Estimates, from a fitted model

# ML-estimated band gap [electronvolts]; ML-estimated Debye temperature θ_D [kelvin]
W₀.₇Mo₀.₃H₂S₄: 2.15 190
N7 Nd2 P3: 3.83 551
BaI0.4Br1.6: 5.95 166
MgHgC3Se2S6: 2.72 165
Ca1 Cu2 O7 Si2: 3.07 491
FeV2O5.4N0.6: 1.53 444
Li₂Cd₃Se₃.₇₆S₀.₂₄O₁₂ [P1̄]: 4.84 278
GaSb0.41As0.59: 0.79 304
Zn₃As₀.₂₄P₁.₇₆: 1.29 331
B3 Ba3 O9 Tb1: 5.71 362
In2 O11 Sr3 Zn5: 3.07 385
Fe₀.₅Mn₀.₅I₂: 4.22 130
Cs2AgBiBr3.64I2.36 [Fm-3m]: 2.13 127
Cd₃SeS₁.₉₉O₀.₀₁: 2.12 203
Ge1 S4 Sr1 Zn1: 3.44 287
H3Ga2P3S9 [P63/m]: 3.30 230